Neural-network predictions for possibly hypothetical materials:

ML-r²SCAN+rVV10 with HSE06 band edges run on cubic SrF2(111) deposited on tetragonal TiS2(100), fit 2 finished: valence offset (film less substrate) = -4.0 eV
ML-r2SCAN meta-GGA run on YIn/Ge(110) metal-semiconductor junction finished: interface energy = -0.7 J/m²
ML-r2SCAN meta-GGA run on Nb5MoN6 [P-62m] finished: phonon-limited resistivity at 300 K = 23 μΩ cm
ML-r2SCAN meta-GGA run on Au2RuO5 [Pmmm], (010) face finished: work function = 6.2 eV
ML-HSE06 + spin-orbit coupling run on Al0.5Ga0.5As0.625Sb0.375/In0.875Ga0.125P on InP(001) (remark: this method failed a lab check) finished: hole barrier from the first layer into the second = 0.5 eV
ML-r2SCAN meta-GGA run on Mg2CuIn4 [P4/mmm], (104) surface finished: surface energy = 0.6 J/m2
ML-r²SCAN+U and HSE06 run on TiSn(PO4)2 [P2_1/m] finished: static dielectric constant = 14
ML-r2SCAN meta-GGA run on a-Ta2O5-PbO-Lu2O3 (molar ratio 43.8:46.2:10) (remark: a learned potential made the glass) finished: static dielectric constant = 19
ML-r2SCAN meta-GGA run on Na2TiZnSN3 [P-1] finished: estimated band gap = 1.1 eV
ML-r²SCAN+rVV10 run on MgHg2S2I2 [R-3m] finished: bulk modulus = 26 GPa
ML-r2SCAN meta-GGA run on Sr4Mo6Ru2O19 [P-1] finished: electronic permittivity = 7.6
ML-HSE06 hybrid DFT run on K3Y2PuO6 [C2/m], (20-1) face, from the bulk band edges finished: ionization energy = 2.7 eV
ML-r²SCAN+rVV10 on a learned potential's paths run on beryllium sulfide (BeS) [P3_221], Be vacancy (Va(Be)) diffusion, ion charge: 2, path: the easiest finished: migration barrier = 1.1 eV
ML-r2SCAN meta-GGA run on PtZn/AlN(000-1) metal-semiconductor junction finished: interface energy = 1.9 J/m²
ML-r2SCAN meta-GGA run on Sc2NS [P-62m] finished: bulk modulus = 148 GPa
ML-r2SCAN meta-GGA run on KYTh2O6 [P-3m1], (01-12) face finished: surface energy = 0.8 J/m2